* amorphous K82Hf18 oxynitride with 19% N: ML-r2SCAN+rVV10 (remark: a learned potential made the glass) modulus of elasticity 29.5 GPa
* NaSr3GeSe3 (space group I-43m), (100) surface: ML-r²SCAN surface energy 0.38 J/m²
* tetragonal AcPdGa (space group I4/mmm), (1 1 2) facet: ML-RPBE RPBE adsorption energy of CH3 0.66 eV
* orthorhombic NiCu3 (space group Pmmn): ML-r²SCAN free-carrier plasma frequency 5.76 eV
* Mg2In2TeS4 (space group P-3m1), (0001) surface: ML-r2SCAN+rVV10 E_vac − E_VBM 4.53 eV
* tetragonal MgPd6Tl (space group I4mm): ML-r²SCAN mean linear CTE at room temperature 13.9 ppm/K
* a-Ge25.5Ga9.4O65.1: ML-r²SCAN (remark: a learned potential made the glass) DC dielectric constant 7.19
* Yb6V3Sn2Pb2O12 (space group Cm): ML-r2SCAN, from the Fermi surface directionally averaged Drude plasma energy 1.11 eV